Approximate values from a learned model for real and hypothetical materials (not simulated directly):

[ML-r2SCAN+U] Ra4CeMn3O12 [R-3m]: energy of formation = -2.74 eV/atom
[ML-r²SCAN] Co2Ni2MnSi6 [Cmm2], (201) face: adsorption energy of H by r2SCAN = -0.51 eV
[ML-r²SCAN] Ti6C4As [P6_3/mmc], V_As^0 center, under arsenic-rich conditions: defect formation energy = 2.23 eV
[ML-r²SCAN] La3O2N [R-3]: shear modulus = 65 GPa
[ML-r2SCAN+rVV10 with HSE06 band edges] Pcca BiGaO3(001) on Cmc21 Bi2SiO5(100): valence offset (film less substrate) = 0.79 eV
[ML-r2SCAN+rVV10] amorphous Si66Hf34 oxide (remark: a learned potential made the glass): density = 4.33 g/cm³
[ML-r²SCAN] amorphous Zn43Mg40Co17 oxide (remark: a learned potential made the glass): static dielectric constant = 11.6
[ML-r2SCAN+rVV10 with HSE06 band edges] ordered Mg0.2Cd0.8Se [I-4m2], V_Cd center, at the allowed chemical potentials that minimize its formation energy (remark: further charges may be stable): formation energy with Fermi level in mid gap = 1.85 eV
[ML-DD-r2SCANH with spin-orbit coupling] NaSr2GaAs2Se [P2/m]: estimated band gap = 1.37 eV
[ML-r2SCAN with HSE06 band edges] Cu2Pt3O8 [P-1], Ni_Cu center (remark: further charges may be stable): transition level above valence band (0/-1) = 1.90 eV
[ML-r2SCAN+U, with HSE06's ε∞] NiTi(BO3)2 [R-3]: static permittivity = 13.1
[ML-r2SCAN+rVV10 with HSE06 band edges] AgMg(110) on TiO2-ended SrTiO3(001) (cubic perovskite structure): electron barrier = 0.06 eV
[ML-r²SCAN] Ti4AuZn5 [C2/m], interchange of one Zn atom and one Ti atom, charge: 0: energy to exchange two nearby atoms = 0.76 eV
[ML-HSE] Sc3Ni5B2 [P4/mbm]: estimated band gap = 0.00 eV
[ML-r2SCAN with HSE06's shift] Si17As36Se47 glass (at.%) (remark: a learned potential made the glass; this method failed a lab check): estimated Tauc gap = 1.70 eV
[ML-r²SCAN] Mn2CoGe [Pmmm]: phonon-limited resistivity at 300 K = 38.7 μΩ cm